Learned estimates of DFT results for real and hypothetical materials (not first-principles results):

Sc3Ge2SbTe8 (space group C2/m, no. 12), neutral Va_{Sb} center, Sb-rich chemical potentials
functional: ML-r²SCAN
E_form: 1.00 eV

BiMg2O2(AsO4) (space group Cmcm), neutral Mg vacancy, Mg-rich
functional: ML-r²SCAN
E_form: 9.30 eV

zirconium titanium nitride ZrTi3N3 (space group C2/m, no. 12), neutral Va_{N} center, N-rich chemical potentials
functional: ML-r²SCAN
E_form: 3.81 eV

MoBe12 (space group I4/mmm), neutral Mo vacancy, Mo-rich
functional: ML-r²SCAN
E_form: 3.39 eV

Hg4MgTe5 (space group P3m1), neutral Mg vacancy, Mg-rich
functional: ML-r²SCAN+rVV10
E_form: 3.06 eV

C13H13O5PW (space group P-1, no. 2), neutral Va_{O} center, O-rich chemical potentials
functional: ML-r²SCAN
E_form: 3.71 eV

magnesium chromium oxide MgCr2O6 (space group C2/m, no. 12), neutral Va_{O} center, O-rich chemical potentials
functional: ML-r²SCAN
E_form: 2.43 eV

Tl2Sb2S (space group R-3m), neutral S vacancy, S-rich
functional: ML-r²SCAN+rVV10
E_form: 2.08 eV

intermetallic PdFe (space group Pm-3m, no. 221), neutral Va_{Fe} center, Fe-rich chemical potentials
functional: ML-r²SCAN
E_form: 0.85 eV

Bi3Te2S (space group P-3m1), neutral Te vacancy, Te-rich
functional: ML-r²SCAN+rVV10
E_form: 1.70 eV

GeSi2N4 (space group P-3, no. 147), neutral Va_{N} center, N-rich chemical potentials
functional: ML-r²SCAN
E_form: 4.51 eV

GeAsSe (space group Immm, no. 71), neutral Va_{Se} center, Se-rich chemical potentials
functional: ML-r²SCAN
E_form: 1.61 eV

RbPrSiSe4 (space group P21, no. 4), neutral Va_{Se} center, Se-rich chemical potentials
functional: ML-r²SCAN
E_form: 2.46 eV

dysprosium copper aluminum oxide Dy2CuAl8O16 (space group P21/c, no. 14), neutral Va_{O} center, O-rich chemical potentials
functional: ML-r²SCAN
E_form: 4.87 eV

intermetallic TiSn2 (space group Pnnm, no. 58), neutral Va_{Ti} center, Ti-rich chemical potentials
functional: ML-r²SCAN
E_form: 1.52 eV

Li2HgSiSe4 (space group Pmn21, no. 31), neutral Va_{Li} center, Li-rich chemical potentials
functional: ML-r²SCAN
E_form: 3.11 eV

intermetallic Zr5Al4 (space group P63/mcm, no. 193), neutral Va_{Zr} center, Zr-rich chemical potentials
functional: ML-r²SCAN+rVV10
E_form: 2.44 eV

LaAc3Fe2Ga2O12 (space group R32), neutral O vacancy, O-rich
functional: ML-r²SCAN
E_form: 4.83 eV

tin titanium nitride Sn2Ti5N3 (space group R-3m, no. 166), neutral Va_{N} center, N-rich chemical potentials
functional: ML-r²SCAN
E_form: 3.31 eV

calcium lanthanum uranium phosphide Ca3La2UP6 (space group C2/m, no. 12), neutral Va_{U} center, U-rich chemical potentials
functional: ML-r²SCAN+rVV10
E_form: 7.27 eV

intermetallic TiFe3NiAl3 (space group R-3m, no. 166), neutral Va_{Fe} center, Fe-rich chemical potentials
functional: ML-r²SCAN
E_form: 0.61 eV

intermetallic Pd2Cu (space group Pnma, no. 62), neutral Va_{Pd} center, Pd-rich chemical potentials
functional: ML-r²SCAN
E_form: 1.21 eV

intermetallic LaCu2In (space group Pmma, no. 51), neutral Va_{Cu} center, Cu-rich chemical potentials
functional: ML-r²SCAN
E_form: 0.42 eV

GeIr2O5 (space group P21/c), neutral O vacancy, O-rich
functional: ML-r²SCAN
E_form: 3.31 eV